Task: estimate the ML-r2SCAN+rVV10 result for 37.1HfO$_{2}$-12.4Al$_{2}$O$_{3}$-25.8ZrO$_{2}$-24.7SrO glass (mol%) (remark: a learned potential made the glass).
Answer: E$_{form}$ -3.54 eV atom⁻¹

Q: What does ML-r2SCAN+rVV10 give for amorphous Si97Y3 oxynitride with 48% N (remark: a learned potential made the glass)?
A: The E$_{form}$ is -1.96 eV atom⁻¹.

Q: What does ML-r2SCAN+rVV10 give for 68.4SiO$_{2}$-28SrO-3.6B$_{2}$O$_{3}$ glass (mol%) (remark: a learned potential made the glass)?
A: The E$_{form}$ is -3.06 eV atom⁻¹.

Task: estimate the ML-r2SCAN+rVV10 result for 67.9SnO$_{2}$-21.2In$_{2}$O$_{3}$-10.9MgO glass (mol%) (remark: a learned potential made the glass).
Answer: E$_{form}$ -1.84 eV atom⁻¹